Properties predicted by machine learning (not calculations).

[ML-r2SCAN+rVV10] Na2CaTaAs3 (P-1), T/K = 300: monoisotopic lattice thermal conductivity = 1.5 W/mK
[ML-r2SCAN+rVV10] Cs2RuBr4F2 (C2/m): effective mass of holes = 4 m₀
[ML-r2SCAN] Ni4AlSi2 (P2_1/m): predicted bandgap energy = 0.0 eV
[ML-r2SCAN+rVV10] TiNiCN(001) (P4/nmm): WF = 4.2 eV
[ML-HSE06] ScAl11O17 (P6_3/mmc): high-frequency dielectric constant ε∞ = 3.3
[ML-r2SCAN+rVV10] Na3Li4Sb3S10 (P-3m1): incompressibility = 29 GPa
[ML-r2SCAN] ruthenium (P6_3/mmc), Ag at infinite dilution: dissolution energy from the elemental solute = 2.0 eV
[ML-HSE06] Tm3CrO6(0001) (R-3), from the bulk band edges (remark: 4f levels left out): ionization potential = 5.7 eV
[ML-r2SCAN on a learned potential's paths] YP2 (P6/mmm), phosphorus vacancy migration, path: the easiest: migration energy barrier = 0.6 eV
[ML-r2SCAN] mercury in hexagonal close-packed cobalt at 400 K: grain boundary segregation free energy = -0.7 eV
[ML-HSE06] GaAl3O6 (R-3), Pd on Al's site (remark: further charges may be stable): (0/-) charge transition level above the VBM = 4.0 eV
[ML-r2SCAN] KInSe2(11-1) (C2/c): ionization potential = 5.1 eV
[ML-r2SCAN+rVV10] amorphous Co49B42Ti9 oxide (remark: a learned potential made the glass): formation energy relative to the pure elements = -2.2 eV/atom
[ML-r2SCAN] Hf3CuBe5(10-10) (P-62m): surface energy per unit area = 2.3 J/m^2
[ML-HSE06+SOC] In0.25Ga0.75As0.0625Sb0.9375/In0.25Al0.4375Ga0.3125As0.3125Sb0.6875 on InAs(001) (remark: this method failed a lab check): CBM of In0.25Al0.4375Ga0.3125As0.3125Sb0.6875 relative to In0.25Ga0.75As0.0625Sb0.9375 = 0.2 eV
[ML-HSE06+SOC] Al0.75Ga0.25As0.8125P0.1875–Hg0.0625Zn0.9375Se0.875Te0.125 heterointerface, coherently strained to (001)-oriented GaAs (remark: this method failed a lab check): CBM of Hg0.0625Zn0.9375Se0.875Te0.125 relative to Al0.75Ga0.25As0.8125P0.1875 = -0.3 eV